Output of a DFT surrogate for real and hypothetical materials (not calculations).

interface of SrZr$_{0.75}$Sn$_{0.25}$O$_3$ with LaScO$_3$, (001) orientation, at the in-plane lattice constant of SrZr$_{0.75}$Sn$_{0.25}$O$_3$ by an ML model of a dielectric-dependent hybrid with spin–orbit coupling (remark: this method failed a lab check) → electron barrier from SrZr$_{0.75}$Sn$_{0.25}$O$_3$ into LaScO$_3$ 0.42 eV
interface of PbZr$_{0.25}$Ti$_{0.75}$O$_3$ with BaTiO$_3$, (001) orientation, at the in-plane lattice constant of NaTa$_{0.75}$Nb$_{0.25}$O$_3$ by an ML model of a dielectric-dependent hybrid with spin–orbit coupling (remark: this method failed a lab check) → electron barrier from PbZr$_{0.25}$Ti$_{0.75}$O$_3$ into BaTiO$_3$ 0.02 eV
interface of PbSnO$_3$ with La$_{0.5}$Y$_{0.5}$Sc$_{0.5}$In$_{0.5}$O$_3$, (001) orientation, at the in-plane lattice constant of KTa$_{0.5}$Nb$_{0.5}$O$_3$ by an ML model of a dielectric-dependent hybrid with spin–orbit coupling (remark: this method failed a lab check) → electron barrier from PbSnO$_3$ into La$_{0.5}$Y$_{0.5}$Sc$_{0.5}$In$_{0.5}$O$_3$ 2.81 eV
interface of β-(Al$_{0.125}$Ga$_{0.875}$)$_2$O$_3$ with β-Ga$_2$O$_3$, (010) orientation, at the in-plane lattice constant of β-In$_{0.25}$Ga$_{1.75}$O$_3$ by an ML model of a dielectric-dependent hybrid with spin–orbit coupling (remark: this method failed a lab check) → electron barrier from β-Al$_{0.25}$Ga$_{1.75}$O$_3$ into β-Ga$_2$O$_3$ -0.22 eV
interface of Ba$_{0.5}$Sr$_{0.5}$Hf$_{0.25}$Sn$_{0.75}$O$_3$ with YLuO$_3$, (001) orientation, at the in-plane lattice constant of SrZrO$_3$ by an ML model of a dielectric-dependent hybrid with spin–orbit coupling (remark: this method failed a lab check) → electron barrier from Ba$_{0.5}$Sr$_{0.5}$Hf$_{0.25}$Sn$_{0.75}$O$_3$ into YLuO$_3$ 2.53 eV
interface of β-Al$_{1.25}$In$_{0.25}$Ga$_{0.5}$O$_3$ with β-Al$_{0.5}$In$_{0.25}$Ga$_{1.25}$O$_3$, ($\bar{2}$01) orientation, at the in-plane lattice constant of β-Al$_{1.25}$In$_{0.25}$Ga$_{0.5}$O$_3$ by an ML model of a dielectric-dependent hybrid with spin–orbit coupling (remark: this method failed a lab check) → electron barrier from β-Al$_{1.25}$In$_{0.25}$Ga$_{0.5}$O$_3$ into β-Al$_{0.5}$In$_{0.25}$Ga$_{1.25}$O$_3$ -0.50 eV
interface of β-Ga$_2$O$_3$ with β-(Al$_{0.75}$Ga$_{0.25}$)$_2$O$_3$, (001) orientation, at the in-plane lattice constant of β-Al$_{0.75}$In$_{0.5}$Ga$_{0.75}$O$_3$ by an ML model of a dielectric-dependent hybrid with spin–orbit coupling (remark: this method failed a lab check) → electron barrier from β-Ga$_2$O$_3$ into β-Al$_{1.5}$Ga$_{0.5}$O$_3$ 1.22 eV
interface of β-(In$_{0.25}$Ga$_{0.75}$)$_2$O$_3$ with β-(Al$_{0.125}$Ga$_{0.875}$)$_2$O$_3$, (010) orientation, at the in-plane lattice constant of β-Ga$_2$O$_3$ by an ML model of a dielectric-dependent hybrid with spin–orbit coupling (remark: this method failed a lab check) → electron barrier from β-In$_{0.5}$Ga$_{1.5}$O$_3$ into β-Al$_{0.25}$Ga$_{1.75}$O$_3$ 0.75 eV